Predictions of a model fitted to DFT (not simulated directly):

Sc₂MoO₆ in P2₁/c was studied in ML-r2SCAN shifted to the HSE06 gap + spin-orbit coupling, where its birefringence in the long-wavelength limit equals 0.101.

ThFeF6 in C2/m was studied in ML-r2SCAN+U shifted to the HSE06 gap, where its birefringence in the long-wavelength limit equals 0.0183.

SrLaCl₅ in C2/c was studied in ML-r2SCAN+rVV10 shifted to the HSE06 gap, where its birefringence in the long-wavelength limit equals 0.037.

C₇H₆ClN₅ in R3̄ was studied in ML-r2SCAN+rVV10 shifted to the HSE06 gap, where its birefringence in the long-wavelength limit equals 0.34.